Surrogate-model predictions

HfZrO4 [Pc], extra, interstitial Li atom beside Te at an O site, an ordered alloy; surrogate HSE06 (remark: shallow levels aren't counted); thermodynamic +5/+3 level above the valence band: 1.17 eV
α-Al2O3, complex of zirconium in place of one aluminum atom and an extra, interstitial copper atom; surrogate HSE06 (remark: shallow levels aren't counted); transition level above valence band (+3/+2): 2.16 eV
monoclinic HfO2 [P21/c], single Se atom replacing O and substitutional Nb on the Hf site side by side; ML-estimated HSE06; binding energy (positive if they attract) (Nb_Hf(+1) + Se_O(0) → Nb_Hf–Se_O(+1)): 0.34 eV
bulk 2H-MoS2, Ge_Mo substitutional defect in the first coordination shell of the Re-on-Mo substitution; ML-HSE06 (remark: shallow levels aren't counted); 0/-1 level, VBM-referenced: 0.34 eV
α-quartz SiO2, Li interstitial paired with an extra N atom between lattice sites at nearest-neighbour distance; surrogate HSE06; neutral binding energy: 5.43 eV
cubic diamond (C), complex of the Cu-on-C substitution and substitutional Al on the C site at nearest-neighbour separation; ML-HSE06; binding energy (positive if they attract) (Al_C(-1) + Cu_C(0) → Al_C–Cu_C(-1)): 2.59 eV
monoclinic Ga2O3, Ge on Ga's site next to Re on Ga's site; ML-estimated HSE06; binding energy (positive if they attract) (Ge_Ga(+1) + Re_Ga(+2) → Ge_Ga–Re_Ga(+3)): -0.66 eV
monoclinic ZrO2 [P21/c], nearest-neighbour pair of the Se-on-O substitution and Y at a site normally held by Zr; estimated HSE06; binding energy (attraction positive) for Se_O(+4) + Y_Zr(-1) → Se_O–Y_Zr(+3): 1.11 eV
hexagonal GaN, F atom at an interstitial site beside a Si atom occupying a N site; estimated HSE06; binding energy (positive if they attract) (Si_N(+1) + F_i(-1) → Si_N–F_i(0)): 1.75 eV
fcc Au, H(Au) diffusing via V(Au); ML-predicted r2SCAN; activation energy for migration: 0.32 eV
α-quartz GeO2 [P3121], Sn_Ge-Mn_i pair; estimated HSE06 (remark: shallow levels aren't counted); +1/0 ionization level above the VBM: 4.15 eV
4H-SiC [P63mc], B on C's site next to Ta on Si's site; ML-estimated HSE06 (remark: shallow levels aren't counted); ε(0/-1) above the valence band maximum: 3.12 eV
2H-WS2, nearest-neighbor pair of yttrium substituting for tungsten and an oxygen atom occupying a sulfur site; estimated HSE06; binding energy (positive if they attract) (Fermi level at mid-gap): 0.82 eV
SiGe, ordered as zinc blende (the real alloy is random), nearest-neighbor pair of a N interstitial and a vacant Si site; ML-predicted HSE06; complex binding energy with E_F at the valence band's top: 1.67 eV
bixbyite In2O3 [Ia-3], complex of a Ga atom occupying an In site and Ni at an In site; estimated HSE06 (remark: shallow levels aren't counted); location of ε(0/-1) above the valence band edge: 1.3 eV
rutile SnO2, C_Sn-S_O pair; ML-estimated HSE06; binding energy (positive if they attract) (between neutral defects): 1.54 eV
wurtzite AlN [P63mc], one C atom in place of a host N atom and Na occupying one Al site side by side; ML-estimated HSE06 (remark: shallow levels aren't counted); energy of the +2/-1 transition above the valence band top: 1.65 eV
cuprite Cu2O, mobile interstitial Br carrying total charge +1; ML-estimated r2SCAN; migration energy: 0.37 eV
anatase TiO2 [I41/amd], one Sn atom in place of a host Ti atom as a nearest neighbour of the F_i defect; ML-HSE06; charge-conserving binding energy for Sn_Ti(0) + F_i(0) → Sn_Ti–F_i(0): -0.01 eV
ZnTe [F-43m], Ta occupying one Zn site directly beside P at a site normally held by Te; ML-HSE06 (remark: shallow levels aren't counted); energy of the 0/-1 transition above the valence band top: 2.1 eV
Si2N2O [Cmc21], Fe_Si-S_N complex; estimated HSE06; charge-conserving binding energy for Fe_Si(-2) + S_N(+1) → Fe_Si–S_N(-1): 2.52 eV
silicon, substitutional Se on the Si sublattice paired with interstitial Fe; ML-HSE06 (remark: shallow levels aren't counted); ε(+2/+1) − E_V: 0.47 eV
hafnon, HfSiO4, Al_Si-B_Si pair; estimated HSE06 (remark: shallow levels aren't counted); transition level above valence band (0/-1): 1.42 eV
zinc-blende GaAs, N on As's site next to interstitial Fe; ML-HSE06 (remark: shallow levels aren't counted); thermodynamic charge transition level (+1/0) from the valence band: 0.72 eV